Estimates, from a fitted model

# ML-estimated thermal conductivity λ [W/m·K]
S0.87Bi0.13 | 1.06
SnPbO2 | 3.03
Cu3NbS3.17Se0.83 | 2.96
ordered Zn2Sn0.75Ge0.25 | 26.8
La3AuO6 | 2.61
Nd2Ti2CuTe8 | 0.62
rhombohedral AgCs2H3 (R-3, no. 148) | 1.05
NdCuSeO | 2.22